At the ML-r2SCAN level, RbV5Se8 (C2/m) shows a speed of sound (longitudinal) of 4.28 km/s.
According to ML-r2SCAN, LiYS2 (R-3m) has a cv at 298 K of 0.578 J/(g K).